Estimates, from a fitted model

For each compound: ML-estimated T_m [kelvin]; ML-estimated characteristic Debye temperature [kelvins]; ML-estimated thermal conductivity [W/(m K)]; ML-estimated Hill shear modulus [GPa]
Gd6Mo10O39 | 1401 322 2.17 30
Rb7La3CuCl18 | 904 180 0.69 9
Ce9FeNb3NdO24 | 2156 390 1.40 58
BeEr2P2S9 | 1219 287 1.54 23
Au4CaCuNi2 | 1279 220 52 39
Y11Ni4C9 | 1803 384 4.49 52
P3V5 | 2137 559 8.5 110
AuLa2Pd15 | 1701 265 32.4 48
Co0.9Ir0.1Si | 1607 565 4.94 110
MgPt2 | 1817 268 42.7 64
BrH5O2 | 376 266 1.68 8
HfY | 1889 222 16.9 33
HfIn2 | 1424 245 19.9 46
Eu3F4 | 1430 252 1.87 26
Mg2Bi (Fm-3m) | 935 213 3.54 19
Mg2N3Ta (C2/c) | 2067 495 5.00 90